Estimates, from a fitted model

Columns: ML-estimated work function [eV]; ML-estimated volume per atom [Å³]; ML-estimated Young's modulus [GPa]
Cu(BiS<sub>2</sub>)<sub>2</sub> (R-3m, no. 166) | 5.2, 23.2, 47.6
ZrMnFe4SiGe3 | 4.5, 13.59, 216
aluminum monoselenide | 5.4, 24.3, 45.1
YInSe<sub>2</sub>O (R-3m, no. 166) | 4.4, 21.5, 74
Al<sub>0.9</sub>Ga<sub>0.1</sub> | 4.1, 16.87, 85
Zn<sub>1.4</sub>Sn<sub>0.6</sub>N<sub>2</sub> (P6<sub>3</sub>mc, no. 186) | 4.6, 12.57, 182
Bi<sub>2</sub>O<sub>4</sub>Zn | 5.1, 15.52, 74
Bi1.15Sb0.85Te1.85S1.15 | 5.1, 30.0, 48.1
ScCr | 3.5, 17.70, 97
W<sub>0.95</sub>S<sub>0.05</sub> | 4.6, 15.68, 342
As<sub>0.16</sub>P<sub>0.84</sub> | 4.4, 19.93, 53
SnBa2CsClO4 | 3.8, 21.9, 62